All results below come from a machine-learned surrogate that estimates what the named method would give; none is a calculation or measurement. Some random noise has been added.

Here the relaxed separation work (lower of the values for leaving the impurity on the film or on the substrate) for Fe(110) on B-ended aluminium diboride-type TiB2(0001) with H impurities at 1.4e15 cm⁻² between them (remark: this method has passed no lab check, and failed one on pairs that react) is given by ML-estimated r2SCAN+rVV10 as 3.6 J/m².
Method: ML-estimated HSE06; property: defect-defect binding energy; structure: a pair of adjacent defects in ZnO (P63mc) comprising the C-on-Zn substitution and an extra Fe atom between lattice sites (remark: all defects neutral); value: about 3.2 eV.
For the W(110)/Sr-ended cubic perovskite-type SrVO3(001) boundary decorated with N at 1/3 monolayer coverage (remark: this method has passed no lab check, and failed one on pairs that react), ML-estimated r2SCAN+rVV10 gives the work of separation after relaxation as 1.2 J/m².
ML-estimated HSE06 predicts the pairwise binding energy for a defect pair in germanium with the Br_Ge substitutional defect next to interstitial Li (remark: all defects neutral) to be 0.9 eV.
For TiAl-ended antiperovskite-type Ti3AlC(001) covered first with 1.71 ML of C and then with K(110) (remark: this method has passed no lab check, and failed one on pairs that react), the relaxed separation energy per unit area expected from ML-estimated r2SCAN+rVV10 is 0.65 J/m2.
The ML-estimated HSE06 interstitial trapping energy (energy before capture minus energy after, neutral charge states throughout) for a cluster of three Zn substituted next to a vacancy in Ge after capturing one Ti atom in an interstitial position is 2.36 eV.
